- Hf2Cu3 (space group I4/mmm): ML-r2SCAN states at Fermi level 0.45 per eV per atom